Machine-learning estimates, not calculations

baddeleyite-type HfO2, Al substituting for Hf directly beside Ni at an interstitial site by estimated HSE06 (remark: shallow levels aren't counted) -> transition level above valence band (0/-1) 3.64 eV
3C-SiC (F-43m), one C atom in place of a host Si atom directly beside an extra Cl atom between lattice sites by ML-predicted HSE06 -> binding energy of the pair in charge state +1 1.57 eV